Rough figures, taken from calculations and perturbed at random

formula	space group	case	method	remark	result
zinc-blende BAs	-	missing As atom	approximate HSE06	v_As(+1) can rearrange into a lower defect; v_As(0) can rearrange into a lower defect	location of ε(+1/0) above the valence band edge 1.29 eV
Hf0.5Zr0.5O2 in hafnia's polar orthorhombic form, with Hf and Zr in alternate (001) planes	-	Y on Hf's site	approximate HSE06	-	transition level above valence band (0/-1) 0.51 eV
4H-SiC	-	complex of a single O interstitial and C at an interstitial site at nearest-neighbour separation	approximate HSE06	-	transition level above valence band (+1/0) 1.55 eV
α-Al2O3	R-3c	C on Al's site next to C on O's site	approximate HSE06	the host may rearrange around C_Al(-3); a level of C_Al–C_O may be missing	binding energy with the Fermi level at the conduction band's bottom 0.16 eV
AlAs	F-43m	Mg migration by the interstitial mechanism, zinc-blende, charge +2	approximate r2SCAN	-	migration energy (in all three dimensions) 1.13 eV
C	-	N substituting C and migrating via a C vacancy, q = -1, diamond-cubic, unpaired electrons: 2	approximate r2SCAN	If the spin changes on the way, to 0 unpaired electrons, the barrier in r2SCAN could be as low as 5.76 eV; If the spin changes on the way, to 0 unpaired electrons, the barrier in HSE06 could be as low as 6.05 eV, or lower if opposite spins part	kinetic barrier to long-range diffusion (in all three dimensions) 6.62 eV
monoclinic HfO2	P21/c	1NN complex of N substituting for O with one In atom in place of a host Hf atom	approximate HSE06	-	binding energy for In_Hf(-1) + N_O(+2) → In_Hf–N_O(+1) 0.95 eV
rutile GeO2	-	As_Ge-V_Ge pair	approximate HSE06	the host may rearrange around As_Ge–v_Ge(0); As_Ge–v_Ge can rearrange into a lower defect; the host may rearrange around v_Ge(-1); v_Ge can rearrange into a lower defect	binding energy (positive if they attract) (As_Ge(+1) + v_Ge(-1) → As_Ge–v_Ge(0)) 0.89 eV